{"formula": "BiVBr6", "sg": "P-31m, No. 162", "xc": "ML-r²SCAN+U+rVV10 shifted to the HSE06 gap", "photon energy at which the direct absorption coefficient reaches 1 μm⁻¹ [eV]": 2.54}
{"formula": "BiInOS2", "sg": "P21/m, No. 11", "xc": "ML-r²SCAN+rVV10 shifted to the HSE06 gap", "photon energy at which the direct absorption coefficient reaches 1 μm⁻¹ [eV]": 2.70}